A fitted model's guesses for materials that may not exist:

tetragonal CsH(110) surface (space group P41) | ML-r2SCAN meta-GGA | ionization potential (IP): 3.33 eV